# Properties predicted by machine learning for known or invented materials (not calculations)

[ML-r2SCAN+rVV10] tetragonal lithium magnesium tin phosphide Li4Mg3Sn3P12 (I-42d): bulk modulus = 48.1 GPa
[ML-r2SCAN+rVV10] monoclinic Ag2CuPO4 (P2_1/m): bulk modulus = 85 GPa